Estimates, from a fitted model

Columns: ML-estimated energy of formation [eV/atom]; ML-estimated volume per atom [Å³]; ML-estimated point of fusion [K]
In$_2$ErNa$_6$P$_5$ is -0.65, 23.3, 1149
CsSn$_{0.37}$Ge$_{0.63}$Br$_3$ is -1.3, 36.8, 700
MnK$_2$H$_9$ is -0.12, 12.16, 597
NdAs2CH2O6 is -1.7, 13.02, 887
Bi$_5$RbI$_9$Br$_7$ is -0.64, 39.3, 632
Tl$_2$S$_3$ is -0.24, 25.8, 663
K$_4$Te$_2$PtS$_2$ is -1.0, 30.9, 959
MoCs$_3$N$_3$ is -0.47, 25.8, 931
Ba$_5$P$_3$ is -1.1, 35.1, 1544
IrAgNO is -0.05, 12.66, 1356
TlNa$_3$S$_2$ is -1.0, 24.4, 941
WKNO$_6$ is -1.3, 14.35, 785
Ti$_3$Si is -0.52, 15.87, 1998
Re$_{24}$Ho$_5$ is -0.10, 16.87, 2762
Hg$_3$P$_2$S$_4$F$_4$ is -1.2, 21.0, 563
CrCa$_3$Sb$_2$As is -0.9, 26.7, 1533
PdSc$_2$ is -0.69, 20.3, 1547
Ge$_{0.98}$Si$_{0.02}$O$_2$ is -2.0, 12.09, 1373
hexagonal Cd$_3$Ti$_5$ (P6$_3$/mcm) is -0.09, 18.61, 1371
IrTiRbO$_4$ is -2.1, 14.05, 1565
Pb$_2$(H$_4$WO$_6$)(H$_6$WO$_6$)·2H$_2$O is -1.3, 10.56, 613
Ni$_2$GeH$_2$O$_5$ is -1.4, 9.20, 1350
Ti$_3$SiAg$_2$S$_9$ is -1.1, 19.32, 1222
Cr2CdBr8 is -1.0, 27.8, 735
Yb$_{0.94}$Fe$_{1.06}$O$_3$ is -2.7, 11.02, 2049
Ir$_{0.26}$Cr$_{0.74}$O$_2$ is -1.7, 9.88, 1746
Rh$_5$Y$_3$O$_{12}$ is -2.1, 11.60, 2029
monoclinic Co$_{0.01}$Fe$_{1.99}$S$_3$O$_{19.75}$H$_{15.5}$ (P2$_1$/c) is -1.3, 9.39, 539
Sr$_2$HN is -0.74, 19.74, 1407
LiAl2 is -0.11, 17.39, 955
Sr$_3$Br$_2$ is -1.6, 37.6, 1170
Sn$_2$Sr is -0.53, 32.0, 1144